Neural-network predictions for known or invented materials:

formula  symmetry  system  theory  remark  result
a-Ge$_{36}$As$_{31}$Se$_{33}$  -  -  ML-r2SCAN+rVV10  a learned potential made the glass  density (d) 4.77 g/cc
CoGaAl2  Cm  -  ML-r²SCAN  -  bare plasma frequency ω$_{pl}$ 3.05 eV
LaC$_2$/H-terminated diamond (001)  -  -  ML-r²SCAN  -  interfacial energy 1.23 J/m2
Rb2AgFe3C3O12  Cc  -  ML-r²SCAN  -  electronic dielectric permittivity ε$_{el}$ (r2SCAN meta-GGA) 3.78
K$_2$NaScBi$_2$  Fmm2, orthorhombic  interstitial bismuth ($\mathrm{Bi_{i}}$)  ML-r2SCAN with HSE06 band edges  further charges may be stable  ε(0/-) − E$_v$ 0.63 eV
VPd$_6$Ag  P4/mmm, tetragonal  Ag–Pd antisite pair, charge: 0  ML-r²SCAN  -  defect formation energy E$_{form}$ of a closely spaced antisite pair -0.04 eV
Y$_3$Ag$_2$Zn$_2$Si$_4$  I-43m, cubic  -  ML-r²SCAN  -  bulk resistivity at room temperature 49 μΩ cm
Al  Fm-3m  dilute Ta solute  ML-r²SCAN  -  ΔH$_{sol}$ (elemental solute reference) -0.74 eV
SrMg5Ni2  Immm  -  ML-r²SCAN  -  bare plasma frequency ω$_{pl}$ 4.89 eV
YNi$_3$/InAlAs$_2$ (110)  -  -  ML-r²SCAN  -  interfacial energy -0.11 J/m2
C$_{19}$H$_{17}$Cl$_2$PCr  P-1, triclinic  -  ML-r2SCAN+rVV10  -  average electron effective mass 13.0 m0
BaTiO$_3$/LaAl$_{0.75}$Y$_{0.25}$O$_3$ heterostructure on KNbO$_3$(001)  -  -  an ML model of a dielectric-dependent hybrid + spin-orbit coupling  this method failed a lab check  valence-band edge of the first layer above that of the second layer 0.23 eV
Y3Cr on amorphous HfO2 with 2 O/nm² between them  -  -  ML-r²SCAN  a learned potential made the glass  unrelaxed work of separation 3.88 J/m2
AgSr$_2$InS$_4$ (001)  I-42m, tetragonal  from the bulk band edges  ML-HSE  -  ionisation energy 6.36 eV
Ba$_2$GeAs$_2$  P2$_1$/c, monoclinic  hydrogen interstitial ($\mathrm{H_{i}}$)  ML-DD-RSH-CAM  further charges may be stable  ε(0/-) − E$_v$ 0.55 eV
FeRh$_{12}$Pd$_3$  P4/mmm, tetragonal  -  ML-r²SCAN  -  formation energy per atom 0.02 eV atom⁻¹
MgSc$_7$Ta$_7$WC$_{16}$ (0001)  P6$_3$/mmc, hexagonal  -  ML-r²SCAN  -  surface energy 2.12 J/m2
CsZr$_3$AlC$_3$  Cmcm, orthorhombic  -  ML-r²SCAN  -  formation energy per atom -0.52 eV atom⁻¹
CuBe$_2$InS$_4$ (010)  Pnma, orthorhombic  -  ML-r2SCAN+rVV10  -  surface energy 0.67 J/m2
Ti5Al6Fe2ReRh4  I4/mmm  -  ML-r²SCAN  -  estimated energy band gap 0.00 eV
SrMgSnSe4  Fdd2  -  ML-r2SCAN+rVV10  -  hole eff. mass 1.46 m0
Sr$_2$Si$_3$O$_8$  P2$_1$/c, monoclinic  -  ML-r²SCAN  -  clamped-ion dielectric permittivity ε(∞) 2.55
Ba$_3$Co/amorphous SiO$_2$ interface  -  -  ML-r²SCAN  a learned potential made the glass  unrelaxed work of separation 2.57 J/m2
Sr$_7$Ti(BO$_3$)$_6$  R-3, rhombohedral  bismuth atom occupying a titanium lattice site ($\mathrm{Bi_{Ti}}$)  ML-r2SCAN with HSE06 band edges  further charges may be stable  ε(+/0) − E$_v$ 1.34 eV